1. crystalline NbYN₂ electrode on a-HfO₂: ML-r2SCAN meta-GGA (remark: a learned potential made the glass) unrelaxed W_sep 2.4 J m⁻²
2. cubic NbRuSb(110) grown on orthorhombic Sb₂Se₃(100): ML-r2SCAN+rVV10 (remark: this method failed a lab check) W_sep 1.6 J m⁻²
3. cubic SiGe(110)/rhombohedral CrCl₃(0001) heterojunction: ML-r2SCAN+rVV10 with HSE06 band edges hole barrier from SiGe into CrCl₃ 2.9 eV
4. MoSi₂(110)–MoTe₂ monolayer interface: ML-r2SCAN+rVV10 unrelaxed work of adhesion 0.9 J m⁻²
5. SiAs₄S₈ (space group F-43m): ML-HSE06 hybrid DFT high-frequency dielectric constant 9
6. Ba₃HgSe₄ (space group Pmn2₁), iodine-on-selenium substitution, in the growth that favours it most: ML-r2SCAN+rVV10 with HSE06 band edges (remark: further charges may be stable) formation energy with the Fermi level at midgap 0.4 eV
7. Mn2FeMoF9 (space group P1), (110) surface, from the bulk band edges: ML-r2SCAN+U ionization potential 5.8 eV
8. Sn₃SbTe₄ (space group I4/mmm): ML-r2SCAN+rVV10 bare plasma frequency ωpl 4.6 eV
9. KSi₂Se₄ (space group C2/m), potassium-on-selenium antisite defect: ML-HSE06 hybrid DFT (remark: further charges may be stable) donor level (+/0) above Ev 1.8 eV
10. O-terminated PdCoO₂(0001) (delafossite structure) with a Re(0001) overlayer: ML-r2SCAN+rVV10 (remark: this method failed a lab check) W_sep 3.9 J m⁻²
11. Cu2HfTe2Se (space group C2/m), interstitial H: ML-r2SCAN with HSE06 band edges (remark: further charges may be stable) donor level (+/0) above Ev 0.2 eV
12. a-SiO₂/(Sn,Tl)Ox/a-HfO₂ (interlayer with Sn:Tl = 50:50 and 10.9×10¹⁴ cations cm⁻²): ML-r2SCAN meta-GGA (remark: a learned potential made the glass; this method failed a lab check; the HfO2 is largely crystalline) ΔVT -0.65 V
13. Cr₇Ge (space group C2/m), (111) face: ML-r2SCAN+rVV10 work function Φ 4.0 eV
14. BeHgSe₂ (space group I-42d): ML-HSE06 with spin-orbit coupling where it matters, averaged at 300 K direction-averaged hole mass from HSE06 0.6 m_0
15. Ta₂Sr₄O₉ (space group P6₃/m), tungsten-on-tantalum substitution: ML-DD-RSH-CAM (remark: further charges may be stable) acceptor level (0/-) above Ev 6.0 eV
16. amorphous In₉As₁₉Te₇₂: ML-r2SCAN+rVV10 (remark: a learned potential made the glass) energy of formation from the elements 0.0 eV per atom